Estimates, from a fitted model

For each compound: ML-estimated in-plane lattice constant [Å]; ML-estimated enthalpy of formation [eV per atom]
Cs2NaErI6 (Fm-3m) is 12.03 -1.7
Ca2Zn0.3Ge0.7N2 (P42/mbc) is 8.20 -0.9
Na2MnO3 (R3c) is 6.54 -1.9
Rb6MgTe4 (P63mc) is 11.05 -1.2
Dy6RuSb2 (P-62m) is 8.03 -0.76
PbFCl0.5Br0.5 (P4/nmm) is 4.239 -1.8
K3Ti2I9 (P63/m) is 8.90 -1.3
TbSe0.9999S0.0101O0.015 (Fm-3m) is 6.199 -2.1
NiCo2(AsO4)2 (R-3) is 6.83 -1.4
Cu0.67Ag0.33 (Fm-3m) is 4.247 0.04
Bi3SeH (R3m) is 5.446 -0.08
SAlB (F-43m) is 5.046 -0.69
MgB1.97C0.03 (P6/mmm) is 3.056 -0.24
PrLa2Au4 (I4/mmm) is 7.93 -0.8
InAuCl3 (I4/mmm) is 9.12 -0.9
ClSeY (I41/a) is 5.106 -2.4
PPt4Co (P6/mmm) is 3.938 -0.29
In0.64Ga0.3Fe0.0594Os0.0006Sb (F-43m) is 7.52 -0.13
Sm4PdMg (F-43m) is 14.08 -0.39
Ba0.1K0.9Fe2As2 (I4/mmm) is 3.877 -0.40
LiSbTeO6 (Fd-3m) is 6.32 -1.6
Cu0.4Al1.6Se1.9 (I-42d) is 6.46 -0.8
LiTmCo4O8 (F-43m) is 8.15 -1.9
Mo2AgPO8 (I-4) is 6.261 -1.9